Predictions of a model fitted to DFT for possibly hypothetical materials

ML-DD-RSH-CAM run on zircon (ZrSiO4), P_Si defect (remark: further charges may be stable) finished: (+/0) charge transition level above the VBM = 6.70 eV
ML-r2SCAN+rVV10 with HSE06 band edges run on monoclinic SiSeS (P21/c), Cl_S defect (remark: further charges may be stable) finished: (+/0) charge transition level above the VBM = 2.02 eV
ML-HSE06 run on rhombohedral Cd4Se3S (R3m), Se_Cd defect (remark: further charges may be stable) finished: (+/0) charge transition level above the VBM = 0.43 eV
ML-r2SCAN+rVV10 with HSE06 band edges run on monoclinic Na4CdHgTe6 (C2), Te_Hg defect (remark: further charges may be stable) finished: (+/0) charge transition level above the VBM = 0.45 eV
ML-r2SCAN+rVV10 with HSE06 band edges run on monoclinic arsenic(III) selenide (As2Se3) (P21/c), As_Se defect (remark: further charges may be stable) finished: (+/0) charge transition level above the VBM = 0.57 eV
ML-r2SCAN with HSE06 band edges run on orthorhombic Cs2Li4BiSb (Pmm2), Vac_Bi defect (remark: further charges may be stable) finished: (+/0) charge transition level above the VBM = 1.12 eV
ML-DD-RSH-CAM run on tetragonal Na2MgGeO4 (I-4), F_O defect (remark: further charges may be stable) finished: (+/0) charge transition level above the VBM = 6.12 eV
ML-HSE06 run on rhombohedral potassium hexafluorotantalate(V) (KTaF6) (R-3), Vac_F defect (remark: further charges may be stable) finished: (+/0) charge transition level above the VBM = 6.91 eV
ML-DD-RSH-CAM run on triclinic PbTa7O19 (P1), Zr_Ta defect (remark: further charges may be stable) finished: (+/0) charge transition level above the VBM = 0.80 eV
ML-r2SCAN with HSE06 band edges run on monoclinic PbSn2GeTe4 (Cm), Y_Sn defect (remark: further charges may be stable) finished: (+/0) charge transition level above the VBM = 0.48 eV
ML-HSE06 run on Hg2Ge2AsP3 (C2), Al on Ge's site (remark: further charges may be stable) finished: (+/0) charge transition level above the VBM = 0.01 eV
ML-HSE06 run on rhombohedral potassium bismuth disulfide (KBiS2) (R-3m), Sr_K defect (remark: further charges may be stable) finished: (+/0) charge transition level above the VBM = 2.13 eV
ML-DD-RSH-CAM run on monoclinic Zn3Se2S (Cc), Ca_Zn defect (remark: further charges may be stable) finished: (+/0) charge transition level above the VBM = 0.11 eV
ML-HSE06 run on tetragonal dimanganese trisulfide (Mn2S3) (I41/amd), F_S defect (remark: further charges may be stable) finished: (+/0) charge transition level above the VBM = 0.84 eV
ML-DD-RSH-CAM run on Bi4V2O11 (P-1), Si on V's site (remark: further charges may be stable) finished: (+/0) charge transition level above the VBM = 0.76 eV
ML-HSE06 run on MgCd2Te3 (Cc), Sr on Mg's site (remark: further charges may be stable) finished: (+/0) charge transition level above the VBM = 0.01 eV
ML-HSE06 run on monoclinic Cu2CdGeTeSe3 (Cm), Gd_Cu defect (remark: further charges may be stable; 4f levels left out) finished: (+/0) charge transition level above the VBM = 0.75 eV
ML-r2SCAN with HSE06 band edges run on orthorhombic HgBeS2 (Pna21), Al_Be defect (remark: further charges may be stable) finished: (+/0) charge transition level above the VBM = 2.56 eV
ML-HSE06 run on tetragonal scandium orthovanadate (ScVO4) (I41/amd), H_i defect (remark: further charges may be stable) finished: (+/0) charge transition level above the VBM = 3.09 eV
ML-r2SCAN with HSE06 band edges run on K4BaSi3O9 (Ama2), Sn on K's site (remark: further charges may be stable) finished: (+/0) charge transition level above the VBM = 4.26 eV
ML-r2SCAN+rVV10 with HSE06 band edges run on rhombohedral bismuth trisulfide (Bi2S3) (R-3m), Zr_Bi defect (remark: further charges may be stable) finished: (+/0) charge transition level above the VBM = 1.24 eV
ML-HSE06 run on tetragonal Sr2InSbO6 (I4/m), La_In defect (remark: further charges may be stable) finished: (+/0) charge transition level above the VBM = 0.46 eV
ML-r2SCAN+rVV10 with HSE06 band edges run on orthorhombic Na2CdSiS2Se2 (Fmm2), Mg_Na defect (remark: further charges may be stable) finished: (+/0) charge transition level above the VBM = 2.75 eV
ML-r2SCAN with HSE06 band edges run on rhombohedral barium hexafluorostannate (BaSnF6) (R-3), Nb_Sn defect (remark: further charges may be stable) finished: (+/0) charge transition level above the VBM = 5.64 eV
ML-DD-RSH-CAM run on monoclinic strontium dialuminate (SrAl4O7) (C2/c), Li_Sr defect (remark: further charges may be stable) finished: (+/0) charge transition level above the VBM = 0.76 eV
ML-r2SCAN+rVV10 with HSE06 band edges run on monoclinic Sc4SeS5 (C2/m), Vac_S defect (remark: further charges may be stable) finished: (+/0) charge transition level above the VBM = 0.90 eV
ML-HSE06 run on Mg5CdO6 (C2/m), Co on Mg's site (remark: further charges may be stable) finished: (+/0) charge transition level above the VBM = 1.39 eV
ML-HSE06 run on orthorhombic Sr2ZnAs2 (Cmc21), Ho_Zn defect (remark: further charges may be stable; 4f levels left out) finished: (+/0) charge transition level above the VBM = 1.13 eV
ML-r2SCAN+rVV10 with HSE06 band edges run on monoclinic KSb (P21/c), Sn_Sb defect (remark: further charges may be stable) finished: (+/0) charge transition level above the VBM = 0.12 eV
ML-r2SCAN with HSE06 band edges run on ZnO (F-43m), Pr on Zn's site (remark: further charges may be stable; 4f levels left out) finished: (+/0) charge transition level above the VBM = 2.38 eV
ML-r2SCAN+rVV10 with HSE06 band edges run on hexagonal tungsten(IV) sulfide (WS2) (P63/mmc), F_S defect (remark: further charges may be stable) finished: (+/0) charge transition level above the VBM = 0.67 eV
ML-r2SCAN+rVV10 with HSE06 band edges run on tetragonal CsAgO (I4/mmm), Ba_Cs defect (remark: further charges may be stable) finished: (+/0) charge transition level above the VBM = 2.61 eV